clathrate-I Cu₃Ba₄Ge₂₀, (211)-oriented surface by ML-r2SCAN -> fluorine adsorption energy calculated with the r²SCAN functional -1.78 eV
AuAgPt₄ [#12], (001)-oriented surface by ML-RPBE -> energy of adsorption of CH₃ (GGA-RPBE) 1.13 eV
BeMgTe₂ [#122], (102)-oriented surface by an ML model of the study of adsorption in HSE06 (starting from r²SCAN+rVV10's structures) -> HSE06 ΔE_ads(S) 0.14 eV
SnIn₂Ca₈ [#12], (100)-oriented surface by ML-RPBE -> energy of adsorption of NH (GGA-RPBE) -1.13 eV